Estimates for ideal, clean interfaces

Q: What does ML-estimated r2SCAN+rVV10 give for NiGe(001) on top of Cu₃Au(100)?
A: The W_sep is 2.92 J m-2.